Machine-learning estimates, not calculations

With ML-predicted r2SCAN+rVV10, we obtain for tetragonal FePt(001) on a hexagonal Ti(0001) substrate an ideal work of separation of 6.12 J/m^2.
Calculations on Cu(001) on ReO3(110) (rhenium trioxide structure) with ML-predicted r2SCAN+rVV10 (remark: this method has passed no lab check, and failed one on pairs that react) yield an ideal work of separation of 1.06 J/m^2.
Calculations on I4/mmm TiAl3(001) on Pnma Na2S5(011) with ML-predicted r2SCAN+rVV10 (remark: this method failed a lab check: work of separation) yield an ideal work of separation of 2.43 J/m^2.
Calculations on rhombohedral KErS2(10-14) on a rhombohedral GeTe(11-20) substrate with ML-predicted r2SCAN+rVV10 yield an ideal work of separation of 0.47 J/m^2.
With ML-predicted r2SCAN+rVV10, we obtain for hexagonal WC(10-11) on a cubic LaAlO3(100) substrate (remark: this method failed a lab check: work of separation) an ideal work of separation of 2.39 J/m^2.
Calculations on rutile RuO2(100) on a monoclinic Cu2SiS3(010) substrate with ML-predicted r2SCAN+rVV10 (remark: this method failed a lab check: work of separation) yield an ideal work of separation of 1.09 J/m^2.
Calculations on fcc Ag(110) on a tetragonal Fe2B(211) substrate with ML-predicted r2SCAN+rVV10 yield an ideal work of separation of 2.32 J/m^2.
Calculations on cubic GaAs(111)A on a trigonal SrMg2As2(0001) substrate with ML-predicted r2SCAN+rVV10 yield an ideal work of separation of 0.95 J/m^2.
Calculations on cubic LaMg(100) on a rock-salt NaI(100) substrate with ML-predicted r2SCAN+rVV10 (remark: this method failed a lab check: work of separation) yield an ideal work of separation of 0.42 J/m^2.
Calculations on P-3m1 SrMg2N2(0001) on Ibam SiSe2(010) with ML-predicted r2SCAN+rVV10 yield an ideal work of separation of 0.28 J/m^2.
Calculations on Hf(0001) on RuO2(110) (rutile structure) with ML-predicted r2SCAN+rVV10 (remark: this method has passed no lab check, and failed one on pairs that react) yield an ideal work of separation of 5.72 J/m^2.
With ML-predicted r2SCAN+rVV10, we obtain for I4/mcm CuAl2(110) on P42/mnm MoO2(100) an ideal work of separation of 2.37 J/m^2.